At the ML-r²SCAN+rVV10 with HSE06 band edges level, a Na vacancy (V_Na) in Hf2Na2K4Se3S4 [P-62m, hexagonal] (remark: further charges may be stable) shows a trap level Et − Ev (0/-) of 0.41 eV.
At the ML-r²SCAN with HSE06 band edges level, an Y vacancy (V_Y) in InYTlKSe4 [P2/m, monoclinic] (remark: further charges may be stable) shows a trap level Et − Ev (0/-) of 0.03 eV.
According to ML-DD-RSH-CAM, substitutional W on the Hf site (W_Hf) in HfMg2O4 [C2/m, monoclinic] (remark: further charges may be stable) has a trap level Et − Ev (0/-) of 6.17 eV.
According to ML-DD-RSH-CAM, substitutional Fe on the Sr site (Fe_Sr) in Sr2PO3N [Pnma, orthorhombic] (remark: further charges may be stable) has a trap level Et − Ev (0/-) of 4.77 eV.
At the ML-r²SCAN+rVV10 with HSE06 band edges level, an As vacancy (V_As) in arsenic pentoxide (As2O5) [P21/m, monoclinic] (remark: further charges may be stable) shows a trap level Et − Ev (0/-) of 2.23 eV.
At the ML-HSE level, substitutional In on the Cd site (In_Cd) in Cd4TeSe3 [R3m, rhombohedral] (remark: further charges may be stable) shows a trap level Et − Ev (0/-) of 1.27 eV.
According to ML-r²SCAN with HSE06 band edges, a native O interstitial (O_i) in TaLi7O6 [R3, rhombohedral] (remark: further charges may be stable) has a trap level Et − Ev (0/-) of 2.95 eV.
At the ML-r²SCAN+rVV10 with HSE06 band edges level, antisite Ba on the As sublattice (Ba_As) in BaAs2O4 [P21/c, monoclinic] (remark: further charges may be stable) shows a trap level Et − Ev (0/-) of 1.61 eV.
At the ML-r²SCAN with HSE06 band edges level, Br on O's site in Ba4Nb2O9 [P63/m] (remark: further charges may be stable) shows a trap level Et − Ev (0/-) of 4.12 eV.
According to ML-r²SCAN with HSE06 band edges, substitutional Ti on the W site (Ti_W) in WHfBaO6 [P-1, triclinic] (remark: further charges may be stable) has a trap level Et − Ev (0/-) of 1.55 eV.
At the ML-HSE level, substitutional Zr on the Al site (Zr_Al) in Al4SbAs3 [P-43m, cubic] (remark: further charges may be stable) shows a trap level Et − Ev (0/-) of 1.54 eV.
At the ML-DD-RSH-CAM level, an As vacancy (V_As) in Ga4CdAs4S [R3m, rhombohedral] (remark: further charges may be stable) shows a trap level Et − Ev (0/-) of 1.16 eV.